Machine-learning estimates for possibly hypothetical materials:

## Hf2SnO6 (space group C2/c, #15)
ML-r²SCAN+rVV10 results
crystal density: 8.99 g/cc